Values estimated by a neural network for real and hypothetical materials (not calculations):

* Sc6Pd2Ga(0 1 1) surface (Immm, orthorhombic): ML-r2SCAN electron work function 3.66 eV
* Cu[P(OH)4]Cl (P21, monoclinic): ML-r2SCAN (remark: without LO-TO splitting) top zone-centre optical mode 3486 cm⁻¹
* Be2NiCo5B2 (P-1, triclinic): ML-r2SCAN predicted band gap E_g 0.00 eV
* Cs2Sc(HAsO3)2F (P-3m1, trigonal): ML-r2SCAN (remark: without LO-TO splitting) top zone-centre optical mode 2702 cm⁻¹
* PbDyNiSe3 (Cmmm, orthorhombic): ML-r2SCAN ion-clamped dielectric constant 12.0
* ZnBr2 (R-3m, rhombohedral): ML-r2SCAN+rVV10 shear modulus μ 12.6 GPa
* CrCoB2Mo (Cm, monoclinic), neutral chromium vacancy, Cr-rich: ML-r2SCAN formation energy 2.00 eV
* KxNa1−xTaO3 (x = 0.5)/PbTiO3 heterojunction on a (001) LaScO3 substrate: an ML model of a dielectric-dependent hybrid+SOC (remark: this method failed a lab check) ΔE_c (PbTiO3 relative to K0.5Na0.5TaO3) -0.32 eV
* Sn–Te–S glass (4 at.% Sn, 77 at.% Te and 19 at.% S): ML-r2SCAN with HSE06's shift (remark: a learned potential made the glass; this method failed a lab check) predicted Tauc optical gap 0.48 eV
* ordered CdSe0.25S0.75 (Pmn21, orthorhombic), dysprosium substitutional on cadmium, in the growth that favours it most: ML-r2SCAN+rVV10 with HSE06 band edges (remark: further charges may be stable) defect formation enthalpy with the Fermi energy at midgap 0.36 eV
* Ti3Pt2Bi (P63/mmc, hexagonal): ML-r2SCAN predicted band gap E_g 0.00 eV
* MgCdSn2As4 (I-4), Cu on Mg's site: ML-HSE06 (remark: further charges may be stable) (+1/0) level relative to the valence band maximum 0.06 eV